# ML estimates

Zr3Zn2Rh3 [Cmcm] by ML-r²SCAN -> ΔEf -0.66 eV per atom